formula & symmetry & functional & shear elastic modulus [GPa] \\
\hline
MgNi3Ga2 & P63/mmc & ML-DFT-PBEsol & 60 \\